Approximate values: calculated results with some random noise added.

Approximate DFT-HSE06 | As on Si's site next to a vacancy of Si in α-quartz SiO2 (P3221) (remark: As_Si–v_Si(-5) can rearrange into a lower defect; the host may rearrange around As_Si–v_Si(-5); As_Si–v_Si(-5) may not be converged; v_Si(-4) may not be converged) | association energy for Fermi energy at the conduction band edge (> 0 is attractive) | -0.8 eV
The conduction band offset ΔE$_{c}$ (positive if lower in ZrSe$_{2}$) for 1L-PtTeSe/1L-ZrSe$_{2}$, according to approximate r²SCAN+rVV10 with HSE06 band edges, is 0.60 eV.
What does approximate DFT-HSE06 give for the 3D migration barrier of diffusion of interstitial palladium in tetragonal strontium titanate (I4/mcm, No. 140, charge state +2)? about 3.2 eV.
The 3D migration barrier for Sn migration by the interstitial mechanism in MgO (Fm-3m, rock-salt, charge +2), according to approximate DFT-r2SCAN, is 1.38 eV.
For a complex of a scandium dopant on a zirconium site and a scandium dopant on a zirconium site in monoclinic zirconia, the association energy for Sc$_\text{Zr}^{0}$ + Sc$_\text{Zr}^{0}$ ⇌ (Sc$_\text{Zr}$-Sc$_\text{Zr}$)$^{0}$ (> 0 is attractive) expected from approximate DFT-HSE06 is 1.07 eV.
For reference, the approximate DFT-HSE06 association energy for neutral defects (> 0 is attractive) for a complex of a titanium dopant on a gallium site and a chlorine dopant on an oxygen site in monoclinic gallium oxide is about 0.00 eV.
The approximate DFT-HSE06 functional places the segregation energy E$_{seg}$ from the GaAs interior for Zn in place of Al or Ga at the interface of AlAs on GaAs(001) (1.56×10¹⁴ per cm²) at about 0.05 eV.
Approximate DFT-HSE06 | the interface between the Si$_{0.75}$Ge$_{0.25}$ film and the Si(110) substrate (remark: the alloy is an ordered stand-in) | valence band offset ΔE$_{v}$ (positive if lower in Si) | about 0.2 eV
